Machine-learning estimates, not calculations

| Formula | Case | Theory | Remark | Transition level above valence band (+7/+5) [eV] |
|---|---|---|---|---|
| monoclinic HfO2 | nearest-neighbour pair of a single Ta atom replacing Hf and Te occupying one O site | ML-HSE06 | shallow levels aren't counted | 0.7 |